Neural-network predictions (not simulated directly)

Na6Li4Mn5Si5Te10Se10 (P212121) by ML-r²SCAN+rVV10 -> hole mass 3 m_e
CaTe (F-43m, cubic) by ML-r²SCAN+rVV10, quasi-harmonic to first order -> mean linear thermal expansion at 300 K by r2SCAN 5 10⁻⁶/K
LaPrMgPb (F-43m, cubic), Mg and Pb on each other's sites, charge: 0 by ML-r²SCAN -> energy to exchange two nearby atoms -0.1 eV
Si₂VO₆ (P4₂/mnm, tetragonal) by ML-HSE06, on the structure from r²SCAN+U -> electronic permittivity 4.5
Zr₂Pd₁₂As₇(12-30) surface (P-6, hexagonal) by ML-r²SCAN -> adsorption energy of H2O by r2SCAN -0.9 eV
K₃RbSn₂N₄ (R3, rhombohedral) by ML-GW (G0W0 from r²SCAN) -> predicted band gap 2.4 eV
CeMn₆Ga₆(010) surface (Cmmm, orthorhombic) by ML-r²SCAN -> work function 4.0 eV
ErPt3 on 6H-SiC(0001) by ML-r²SCAN -> interface energy 1.1 J/m²
Ta₂Mo₃Si(10-10) surface (P6₃/mmc, hexagonal) by ML-r²SCAN+rVV10 -> work function 4.5 eV
C2/c SrSiO3(10-1) on Cmc21 Sr2Nb2O7(010) by ML-r²SCAN+rVV10 with HSE06 band edges -> valence offset (film less substrate) -0.3 eV
HgSbF5 (Pbcm) by ML-r²SCAN -> mean electron mass 0.8 electron masses
amorphous Hf23Ge3Se2Te72 by ML-r²SCAN+rVV10 (remark: a learned potential made the glass) -> density 6.7 g/cm³
TiOBr(100) surface (Pmmn, orthorhombic), from the bulk band edges by ML-HSE06 -> ionization potential 6.3 eV
CsAgHfSe₃(130) surface (Cmcm, orthorhombic) by ML-r²SCAN+rVV10 -> surface energy 0.4 J/m²
CaZn₂Hf₂Ge₂ (P-6m2, hexagonal) by ML-r²SCAN -> shear modulus 55 GPa
Mg₂₃ON₁₅H (P1, triclinic) by ML-HSE06 -> predicted band gap 2.4 eV
non-crystalline tin germanium tungsten zinc oxide (Ge/(Sn+Ge+W+Zn) = 0.31, W/(Sn+Ge+W+Zn) = 0.25, Zn/(Sn+Ge+W+Zn) = 0.08) by ML-r²SCAN (remark: a learned potential made the glass) -> static dielectric constant 11
CsScS₂ (P3₁21, trigonal) by ML-HSE06 -> energy of formation -1.8 eV per atom
amorphous Al35Hf32Sc24Si9 oxide by ML-r²SCAN+rVV10 (remark: a learned potential made the glass) -> Young's modulus 137 GPa
ZnCdCo2Ge4S12 (I-4), (231) surface by ML-r²SCAN -> ionization potential 5.9 eV
GeO₂(010) surface (Pbcn, orthorhombic), from the bulk band edges by ML-HSE06 -> ionization potential 9.1 eV
amorphous B29Se71 by ML-r²SCAN (remark: a learned potential made the glass) -> static dielectric constant 6.9
non-crystalline aluminum tantalum magnesium niobium oxide (Ta/(Al+Ta+Mg+Nb) = 0.37, Mg/(Al+Ta+Mg+Nb) = 0.11, Nb/(Al+Ta+Mg+Nb) = 0.07) by ML-r²SCAN with HSE06's shift (remark: a learned potential made the glass; this method failed a lab check) -> predicted Tauc gap 4.7 eV
K₃AlF₆ (P2₁/c, monoclinic) by ML-r²SCAN0 -> predicted band gap 7.7 eV